Properties predicted by machine learning for possibly hypothetical materials

With ML-r²SCAN and HSE06, we obtain for HfLiLa$_3$S$_7$ (P6$_3$, no. 173) a birefringence of 0.02.

With ML-DFT-r2SCAN, we obtain for HfY$_2$CaP$_4$ (P2/m, no. 10) a unscreened plasma energy of free electrons of 2.0 eV.

Calculations on Ag$_2$VF$_{12}$ (P$\bar{4}$m2, no. 115) with ML-DFT-HSE06 yield a reflectance below the gap of 0.08.

With ML-DFT-r2SCAN, we obtain for Ba2V5Zn5 (Amm2) an estimated band gap with spin-orbit coupling of 0.0 eV.

With ML-r²SCAN+rVV10 with HSE06 band edges, we obtain for Te vacancy in ZnGa2TeSe3 (P1) (in the growth that favours it most) (remark: further charges may be stable) a formation energy with Fermi level at valence band top (charge +2) of 1.0 eV.

Calculations on CrLi$_2$F$_4$ (C2/m, no. 12) with ML-r²SCAN+U yield a gap slope with pressure of -27 meV/GPa.

With ML-DFT-r2SCAN, we obtain for Al$_5$Sr$_5$Si (P$\bar{6}$m2, no. 187) an elastic constant (C33) of 73 GPa.

With ML-r²SCAN+rVV10, we obtain for cubic CoSi$_2$ (110) with a monoclinic Ta$_6$S (001) overlayer, lattice match 2 a contact potential of -1.2 eV.

With ML-r²SCAN+rVV10, we obtain for SnInY$_4$P$_2$ (Amm2, no. 38) a daylight through a 10 nm film of 35 %.

With ML-r²SCAN+rVV10 shifted to the HSE06 gap, we obtain for C28H26Al2 (P-1) an onset of direct absorption at 10 per μm of 3.8 eV.

With ML-DFT-r2SCAN, we obtain for AgUNbO6 (P21/c) a hydrostatic bulk modulus of 64 GPa.

With ML-r²SCAN shifted to the HSE06 gap, we obtain for Al$_4$ZnAs$_4$Te (Cmc2$_1$, no. 36) an onset of direct absorption at 10 per μm of 3.4 eV.